A machine-learned model estimated all of the following values to approximate the stated functional; they are not calculations or measurements. Some random noise has been added.

The table lists the ML-predicted DFT (r2SCAN) work of separation for dititanium nitride (111) coated with rhodium(001), with 2.3e14 atoms/cm² of P at the boundary (remark: not checked against measurements) as 3.30 J/m^2.
The entry for the nearest-neighbour pair of a single Ag adatom and the Co adatom in single-layer tungsten diselenide records the ML-predicted hybrid DFT (HSE06) pair stabilization energy (energy saved by combining two neutral defects into a neutral complex) as 1.23 eV.
In the case of Hf on the Si site paired with a N interstitial defect in zinc-blende SiGe (long-range-ordered alloy), the E_bind (positive if bound) for neutral defects from ML-predicted hybrid DFT (HSE06) is about 1.7 eV.
Applied to the boron-strontium pair (B_Si–Sr_Ge) in zinc-blende SiGe (atomically ordered alloy), ML-predicted hybrid DFT (HSE06) gives the binding energy (positive if they attract) (between neutral defects) as 1.1 eV.
According to ML-predicted DFT (r2SCAN), the interfacial segregation energy (energy at the preferred interface site, taking the semiconductor interior as zero) for a single Sb atom replacing Si at the interface of ZrMo2 on SiGe(001) (remark: an idealized interface) equals -0.9 eV.
With exchange and correlation described by ML-predicted hybrid DFT (HSE06), the binding energy (separated minus paired, all defects neutral) for Sc at a site normally held by Mo paired with an adsorbed B atom at nearest-neighbour distance in single-layer molybdenum diselenide is 2.31 eV.
